Machine-learning estimates, not calculations

With ML-estimated HSE06, we obtain for the Ni_Zr-Sc_Zr pair in monoclinic ZrO2 (remark: shallow levels aren't counted) a ε(-3/-4) − E_V of 5.16 eV.

Calculations on the Bi_Ge-Cl_Ge complex in diamond-cubic Ge (space group Fd-3m) with ML-predicted HSE06 yield a binding energy of the neutral pair of 1.43 eV.

With ML-predicted HSE06, we obtain for an extra, interstitial Li atom beside interstitial Fe in monoclinic HfO2 (space group P21/c) (remark: shallow levels aren't counted) a E(+5/+4) − E_VBM of 0.65 eV.

With ML-estimated r2SCAN, we obtain for the I_O–V_O complex in the +1 charge state in Sc2O3 (bixbyite) a rate-limiting migration barrier of 3.73 eV.

Calculations on As(O) diffusing via V(O) with charge -1 in garnet Y3Al5O12 with estimated r2SCAN yield a migration energy of 3.68 eV.

With ML-estimated r2SCAN, we obtain for Mo on Si moving with a neighbouring V_Si in charge state +2 in SiC (4H) a kinetic barrier to long-range diffusion of 5.38 eV.

With ML-HSE06, we obtain for the +2 state of interstitial Pt atoms in fluorite CaF2 a migration barrier of 2.11 eV.

With surrogate r2SCAN, we obtain for the Hf interstitial in the +2 charge state in cuprite Cu2O a migration energy of 0.88 eV.